# Machine-learning estimates for possibly hypothetical materials

amorphous Ta63Ca37 oxide was studied in ML-r2SCAN+rVV10 (remark: a learned potential made the glass), where its E-modulus equals 82 GPa. amorphous hafnium zirconium aluminum oxide (Zr/(Hf+Zr+Al) = 0.36, Al/(Hf+Zr+Al) = 0.08) was studied in ML-r2SCAN+rVV10 (remark: a learned potential made the glass), where its E-modulus equals 146 GPa. amorphous ZrScLaON (15.8 at.% Zr, 14.9 at.% Sc, 10.8 at.% La, 35.1 at.% O and 23.4 at.% N) was studied in ML-r2SCAN+rVV10 (remark: a learned potential made the glass), where its E-modulus equals 118 GPa. amorphous lanthanum strontium zirconium oxide (Sr/(La+Sr+Zr) = 0.34, Zr/(La+Sr+Zr) = 0.23) was studied in ML-r2SCAN+rVV10 (remark: a learned potential made the glass), where its E-modulus equals 75 GPa. Within ML-r2SCAN+rVV10, amorphous silicon sodium boron oxide (Na/(Si+Na+B) = 0.12, B/(Si+Na+B) = 0.05) (remark: a learned potential made the glass) is found to have an E-modulus of 60 GPa. Within ML-r2SCAN+rVV10, amorphous silicon tungsten oxide (W/(Si+W) = 0.35) (remark: a learned potential made the glass) is found to have an E-modulus of 47 GPa. amorphous SiCaON (26.9 at.% Si, 16.5 at.% Ca, 29.5 at.% O and 27.2 at.% N) was studied in ML-r2SCAN+rVV10 (remark: a learned potential made the glass), where its E-modulus equals 114 GPa. amorphous Ga45In22Zn18Sn15 oxide was studied in ML-r2SCAN+rVV10 (remark: a learned potential made the glass), where its E-modulus equals 113 GPa. Within ML-r2SCAN+rVV10, amorphous Ge oxynitride with 52% N (remark: a learned potential made the glass) is found to have an E-modulus of 100 GPa. amorphous boron germanium hafnium oxide (Ge/(B+Ge+Hf) = 0.33, Hf/(B+Ge+Hf) = 0.24) was studied in ML-r2SCAN+rVV10 (remark: a learned potential made the glass), where its E-modulus equals 60 GPa. Within ML-r2SCAN+rVV10, amorphous Mg73Zn27 oxide (remark: a learned potential made the glass) is found to have an E-modulus of 113 GPa. Within ML-DFT-r2SCAN, amorphous Fe66Ta20B14 (remark: a learned potential made the glass; the modulus is about 15% above a fully relaxed glass's) is found to have an E-modulus of 165 GPa. Within ML-r2SCAN+rVV10, amorphous As–Sb–Te–Se (20 at.% As, 16 at.% Sb, 20 at.% Te and 44 at.% Se) (remark: a learned potential made the glass) is found to have an E-modulus of 18 GPa. Within ML-r2SCAN+rVV10, amorphous germanium tin silicon oxide (Ge0.42Sn0.36Si0.22O2) (remark: a learned potential made the glass) is found to have an E-modulus of 70 GPa. Within ML-r2SCAN+rVV10, amorphous Sb–Te–Se (60 at.% Sb, 25 at.% Te and 15 at.% Se) (remark: a learned potential made the glass) is found to have an E-modulus of 25 GPa. amorphous Ti–Si–N–O (6 at.% Ti, 46 at.% Si, 10 at.% N and 38 at.% O, mass density 1.956 g cm⁻³) was studied in ML-r2SCAN+rVV10 (remark: a learned potential made the glass), where its E-modulus equals 83 GPa. Within ML-DFT-r2SCAN, amorphous Co–Fe–Hf (55 at.% Co, 28 at.% Fe and 17 at.% Hf) (remark: a learned potential made the glass; the modulus is about 15% above a fully relaxed glass's) is found to have an E-modulus of 146 GPa. Within ML-r2SCAN+rVV10, amorphous lanthanum zirconium aluminum oxide (Zr/(La+Zr+Al) = 0.28, Al/(La+Zr+Al) = 0.12) (remark: a learned potential made the glass) is found to have an E-modulus of 95 GPa. Within ML-DFT-r2SCAN, amorphous Fe–Cr–Ta (80 at.% Fe, 12 at.% Cr and 8 at.% Ta) (remark: a learned potential made the glass; the modulus is about 15% above a fully relaxed glass's) is found to have an E-modulus of 142 GPa. Within ML-r2SCAN+rVV10, amorphous Al65Ti22Ga13 oxide (remark: a learned potential made the glass) is found to have an E-modulus of 146 GPa. amorphous lanthanum zinc germanium oxide (Zn/(La+Zn+Ge) = 0.35, Ge/(La+Zn+Ge) = 0.3) was studied in ML-r2SCAN+rVV10 (remark: a learned potential made the glass), where its E-modulus equals 79 GPa. amorphous Fe–Co–B–C (46 at.% Fe, 32 at.% Co, 17 at.% B and 5 at.% C) was studied in ML-DFT-r2SCAN (remark: a learned potential made the glass; the modulus is about 15% above a fully relaxed glass's), where its E-modulus equals 179 GPa. Within ML-r2SCAN+rVV10, amorphous HfZrSiON (20.8 at.% Hf, 8.5 at.% Zr, 6 at.% Si, 53.1 at.% O and 11.7 at.% N) (remark: a learned potential made the glass) is found to have an E-modulus of 141 GPa. Within ML-r2SCAN+rVV10, amorphous Si–Te–Se (26 at.% Si, 47 at.% Te and 27 at.% Se) (remark: a learned potential made the glass) is found to have an E-modulus of 14 GPa.